ML-r2SCAN and r2SCAN+rVV10 predicts that orthorhombic Cs<sub>2</sub>AgSb (Cmcm, orthorhombic) has a static k value of 10.6.